Estimated by a model fitted to DFT

Mg on Si's site next to N on Si's site in 4H-SiC was studied in surrogate HSE06 (remark: shallow levels aren't counted), where its energy of the +1/0 transition above the valence band top equals 0.37 eV.

Within ML-predicted HSE06, the As_Al-La_Al complex in wurtzite AlN (remark: shallow levels aren't counted) is found to have a transition level above valence band (0/-2) of 4.86 eV.

La on Hf's site next to interstitial O in monoclinic HfO2 was studied in estimated HSE06 (remark: shallow levels aren't counted), where its -1/-3 level, VBM-referenced equals 2.69 eV.

Within estimated HSE06, a Li interstitial beside a C interstitial in wurtzite ZnO (remark: shallow levels aren't counted) is found to have a +2/+1 level relative to the VBM of 1.14 eV.

The nearest-neighbour pair of W on the Cd sublattice and the Na-on-Cd substitution in zinc-blende CdTe (space group F-43m) was studied in surrogate HSE06 (remark: shallow levels aren't counted), where its +1/0 charge-state transition energy above the VBM equals 0.93 eV.

Within estimated HSE06, a complex of gallium replacing a silicon atom and sulfur at a germanium site in SiGe, ordered as zinc blende (the real alloy is random) (remark: shallow levels aren't counted) is found to have a transition level above valence band (+1/0) of 0.98 eV.

Within ML-estimated HSE06, a nearest-neighbor pair of C on the Ga site and an Ag_Ga substitution in wurtzite GaN (remark: shallow levels aren't counted) is found to have a transition level above valence band (0/-1) of 1.45 eV.

A complex of a substitutional fluorine impurity at the oxygen site and a vanadium interstitial in α-aluminium oxide (space group R-3c, No. 167) was studied in ML-estimated hybrid DFT (HSE06) (remark: shallow levels aren't counted), where its transition level above valence band (-1/-2) equals 7.47 eV.